Estimates, from a fitted model

For each compound: ML-estimated high-frequency dielectric constant; ML-estimated Debye temperature θ_D [K]; ML-estimated elastic modulus E [gigapascals]
YYbO3 3.7, 439, 193
InAl2N3 4.7, 641, 248
LiO3Cl 2.5, 352, 38.6
Sn2W3O8 6.7, 306, 124
PbI4 (#139) 7.0, 96.8, 15.0
AgZnICl2 3.5, 129, 18.2
NbLiSiO5 3.7, 566, 155
SrSb4O11 (#182) 3.7, 366, 116
FeGd2PrGeO8 4.2, 415, 155
SiN0.4O1.6 2.5, 650, 135
Sc2ZnTe4 9, 210, 55
SmAl3O6 (#5) 3.2, 621, 224
Nd6SO12 3.8, 385, 140
CaGe(BO3)2 (R-3) 3.1, 667, 193
SrAs2S4 6.1, 228, 37.5
BiInTe3 21, 149, 38.4
Fe0.9Cu0.1Cr2Se4 14, 269, 87
TaCo2FeO6 5.2, 457, 193
NbTiLiO5 4.6, 543, 160
Lu4Ge7As6O32 3.3, 421, 136
Sm(GaO2)3 3.7, 482, 182
TaKSe3 8, 160, 33.6
NiEr2O4 4.3, 378, 190
ordered Al0.1875Ga0.8125As 10, 345, 110
Mg3Sc0.04Sb1.95Te0.05 12, 224, 40.9
Ge1.9Sn0.1Sb2Te5 41, 180, 48.7
ScI3 4.8, 134, 23.5
GeCuSe2 11, 240, 62
AgGeNO 4.5, 302, 84
Gd0.91Y0.09AlO3 4.0, 607, 293
Mg0.96Fe0.04O 3.0, 906, 289
Pr2InAs6 15, 256, 87